# Output of a DFT surrogate for known or invented materials

Formula	Space group	Method	Vibrational free energy (100 K) [meV/atom]
ThIn2	Cmcm	ML-r2SCAN	9
La4N2S3	Pnma	ML-r2SCAN+rVV10	36
K2In2Se3	C2/m	ML-r2SCAN	14
germanium(IV) sulfide	P21/m	ML-r2SCAN	38
SbMnS2Cl	Pnma	ML-r2SCAN	27
Ca4Sb2S	I-42d	ML-r2SCAN+rVV10	22
RbNbO(AsO4)Cl	P4/nmm	ML-r2SCAN	58
TaZrMn4Ge2	R-3m	ML-r2SCAN	29